Machine-learning estimates for known or invented materials (not calculations):

According to ML-DFT-r2SCAN, the (01-12) surface plane of ThPd3Ba4O12 (R-3m) has an adsorption energy of O by r2SCAN of 2.22 eV.
According to ML-r2SCAN+rVV10 with HSE06 band edges, a V(100)/RuP2(101) Schottky contact (remark: this method failed a lab check) has an electron barrier of 0.42 eV.
At the ML-r2SCAN with HSE06 band edges level, SiGe(110) contacted by YSb (remark: this method failed a lab check) shows an electron barrier of 0.70 eV.
At the ML-r2SCAN+rVV10 level, the (100) surface plane of Bi2Te3 (P2_1/m) (from the bulk band edges) shows an ionization energy of 5.23 eV.
According to an ML model of a dielectric-dependent hybrid+SOC, β-Al0.5In0.5GaO3/β-AlGaO3 on β-AlIn0.5Ga0.5O3(001) (remark: this method failed a lab check) has an electron barrier from the first layer into the second of 0.83 eV.
At the ML-r2SCAN+rVV10 level, Cs2I5 (Cm) shows a hole mass of 1.62 m_e.
At the ML-DFT-r2SCAN level, LaIO5 (C2/c) (remark: without LO-TO splitting) shows a highest zone-center phonon of 804 cm⁻¹.
According to ML-r2SCAN+rVV10, the PdS2Br2 bilayer (remark: this method failed a lab check) has a work of separation of 0.261 J/m².
At the ML-DFT-HSE06 level, the (40-41) surface plane of NaSbO3 (R-3) (from the bulk band edges) shows an ionization energy of 8.25 eV.
At the ML-DFT-r2SCAN level, a Tc3W electrode on a-HfSiO4 (remark: a learned potential made the glass; this method failed a lab check) shows an effective work function of 4.30 eV.
According to ML-DFT-r2SCAN, the neutral oxygen vacancy (Vac(O)) in V2Ta2La3BaO12 (P1) (O-rich chemical potentials) has a formation energy of 6.11 eV.
According to ML-r2SCAN+rVV10, the Bi(0001)–rhombohedral oxyfluoride-structured YOF(0001) interface (remark: this method failed a lab check) has a work of separation of 0.24 J/m².